Output of a DFT surrogate for real and hypothetical materials

Calculations on La$_{3}$Zn$_{4}$AgPt$_{3}$Rh$_{5}$ (No. 115) with ML-r2SCAN meta-GGA yield a ratio of absorption cross-section to particle volume for a small sphere suspended in water at wavelengths of 700 to 1350 nm of 4.76 μm²/μm³.

With ML-r2SCAN meta-GGA, we obtain for NbMnGa intermetallic (No. 74) a ratio of absorption cross-section to particle volume for a small sphere suspended in water at wavelengths of 700 to 1350 nm of 3.95 μm²/μm³.